## HgMgTe2 [I-42d], Te vacancy, in the growth that favours it most
ML-r2SCAN+rVV10 with HSE06 band edges results
remark: further charges may be stable
defect formation energy E^f for a mid-gap Fermi level: 1.80 eV

## orthorhombic CrO3 (chromic anhydride) [Pnma], Ti_O defect, at the allowed chemical potentials that minimize its formation energy
ML-r2SCAN with HSE06 band edges results
remark: further charges may be stable
defect formation energy E^f for a mid-gap Fermi level: 3.89 eV

## cubic Mn3Zn2S5 [F-43m], Mn_S defect, at the allowed chemical potentials that minimize its formation energy
ML-r2SCAN with HSE06 band edges results
remark: further charges may be stable
defect formation energy E^f for a mid-gap Fermi level: 3.24 eV

## CdZnTe2 [R3m], interstitial Co
an ML model of the study of a defect (r2SCAN+rVV10, against HSE06's band edges) results
remark: further charges may be stable
defect formation energy for a midgap Fermi level, minimized over the allowed atomic chemical potentials: 1.84 eV

## hexagonal Cd2V2O7 (cadmium pyrovanadate) [P63/mmc], vanadium on the Cd site, at the allowed chemical potentials that minimize its formation energy
ML-r2SCAN with HSE06 band edges results
remark: further charges may be stable
defect formation energy E^f for a mid-gap Fermi level: 0.13 eV

## tetragonal CdGeAs2 (cadmium germanium diarsenide) [I-42d], Sb_Ge defect, at the allowed chemical potentials that minimize its formation energy
ML-r2SCAN+rVV10 with HSE06 band edges results
remark: further charges may be stable
defect formation energy E^f for a mid-gap Fermi level: 0.51 eV

## monoclinic Ba3Te6Ru6O23 [P21/c], Va_O defect, at the allowed chemical potentials that minimize its formation energy
ML-r2SCAN with HSE06 band edges results
remark: further charges may be stable
defect formation energy E^f for a mid-gap Fermi level: 1.55 eV

## triclinic NaYMgGe2Te2Se3 [P-1], Na_i defect, at the allowed chemical potentials that minimize its formation energy
ML-r2SCAN with HSE06 band edges results
remark: further charges may be stable
defect formation energy E^f for a mid-gap Fermi level: 1.26 eV

## orthorhombic Ca2Al2Hf2O9 [Pbcn], Li_Ca defect, at the allowed chemical potentials that minimize its formation energy
ML-r2SCAN with HSE06 band edges results
remark: further charges may be stable
defect formation energy E^f for a mid-gap Fermi level: 0.26 eV

## monoclinic Zn3(AsO4)2 (trizinc diarsenate) [P21/c], Al_Zn defect, at the allowed chemical potentials that minimize its formation energy
ML-r2SCAN with HSE06 band edges results
remark: further charges may be stable
defect formation energy E^f for a mid-gap Fermi level: -0.05 eV

## Ag2MgSiSe3S [Cm], N on Se's site, in the growth that favours it most
ML-r2SCAN with HSE06 band edges results
remark: further charges may be stable
defect formation energy E^f for a mid-gap Fermi level: 2.34 eV

## monoclinic Bi2Pd2O7 [C2/m], Zn_i defect
an ML model of the study of a defect (r2SCAN, against HSE06's band edges) results
remark: further charges may be stable
defect formation energy for a midgap Fermi level, minimized over the allowed atomic chemical potentials: 1.17 eV

## Ca2H2WSO9 [P21212], H vacancy, in the growth that favours it most
ML-r2SCAN with HSE06 band edges results
remark: further charges may be stable
defect formation energy E^f for a mid-gap Fermi level: 0.78 eV

## Al2O3 [Pna21], interstitial Ni, in the growth that favours it most
ML-r2SCAN with HSE06 band edges results
remark: further charges may be stable
defect formation energy E^f for a mid-gap Fermi level: 3.81 eV

## rhombohedral CdIn4As4S [R3m], F_S defect, at the allowed chemical potentials that minimize its formation energy
ML-r2SCAN+rVV10 with HSE06 band edges results
remark: further charges may be stable
defect formation energy E^f for a mid-gap Fermi level: 0.74 eV

## ordered AgInSe$_{0.5}$S$_{1.5}$ [C2, No. 5], Tm dopant on an Ag site, under the most favorable growth conditions for the defect
ML-r2SCAN+rVV10 with HSE06 band edges results
remark: further charges may be stable
defect formation energy E^f for a mid-gap Fermi level: 1.67 eV

## rhombohedral InAlAs2 [R3m], Rh_In defect, at the allowed chemical potentials that minimize its formation energy
ML-r2SCAN+rVV10 with HSE06 band edges results
remark: further charges may be stable
defect formation energy E^f for a mid-gap Fermi level: 2.39 eV

## tetragonal Cd2TeSe [I-42d], Se_Cd defect, at the allowed chemical potentials that minimize its formation energy
ML-r2SCAN+rVV10 with HSE06 band edges results
remark: further charges may be stable
defect formation energy E^f for a mid-gap Fermi level: 1.87 eV

## alpha-dibismuth trimolybdenum dodecaoxide, Sn_Bi defect
an ML model of the study of a defect (r2SCAN, against HSE06's band edges) results
remark: further charges may be stable
defect formation energy for a midgap Fermi level, minimized over the allowed atomic chemical potentials: 1.24 eV

## tetragonal Fe29InO40 [I-4], Fe_i defect, at the allowed chemical potentials that minimize its formation energy
ML-r2SCAN with HSE06 band edges results
remark: further charges may be stable
defect formation energy E^f for a mid-gap Fermi level: 2.15 eV

## orthorhombic ZnInGaO4 (IGZO) [Cmcm], In_Zn defect, at the allowed chemical potentials that minimize its formation energy
ML-r2SCAN with HSE06 band edges results
remark: further charges may be stable
defect formation energy E^f for a mid-gap Fermi level: -0.79 eV

## tetragonal CdSnP2 (cadmium tin diphosphide) [I-42d], In_Cd defect
an ML model of the study of a defect (r2SCAN, against HSE06's band edges) results
remark: further charges may be stable
defect formation energy for a midgap Fermi level, minimized over the allowed atomic chemical potentials: -0.09 eV

## orthorhombic Ca3Ti2Se7 [Cmc21], Br_Se defect, at the allowed chemical potentials that minimize its formation energy
ML-r2SCAN with HSE06 band edges results
remark: further charges may be stable
defect formation energy E^f for a mid-gap Fermi level: -0.32 eV

## cubic RuGe [P213], Al_Ge defect, at the allowed chemical potentials that minimize its formation energy
ML-r2SCAN with HSE06 band edges results
remark: further charges may be stable
defect formation energy E^f for a mid-gap Fermi level: 0.22 eV